Surrogate-model predictions

Crystal, Functional, Remark, Interface separation energy [J m-2]
P4/mmm MnPt(110) on P63/mmc Tc(10-11), surrogate r2SCAN+rVV10, -, 4.65
hexagonal Ti2GaC(0001) on hexagonal Co(0001), surrogate r2SCAN+rVV10, -, 5.07
cubic YIr2(110) on cubic HfW2(110), surrogate r2SCAN+rVV10, -, 6.24
hexagonal Mg(0001) on tetragonal V3B2(100), surrogate r2SCAN+rVV10, -, 3.04
Fm-3m TaC(100) on P-1 Ca2V2O7(101), surrogate r2SCAN+rVV10, this method failed a lab check: work of separation, 1.1
tetragonal Nb3B2(100) on orthorhombic PtGe2(101), surrogate r2SCAN+rVV10, -, 3.73
tetragonal TiAlN2(110) [rock salt (100)] on TaN(11-20) (P-62m), surrogate r2SCAN+rVV10, -, 3.43
rhombohedral RbLuO2(0001) on trigonal SrMg2As2(0001), surrogate r2SCAN+rVV10, -, 0.26